Estimates from a network trained on simulations for real and hypothetical materials.

[ML-DFT-PBEsol] Ni6As2H3Ru3 (111) (I4/mcm): work function = 4.85 eV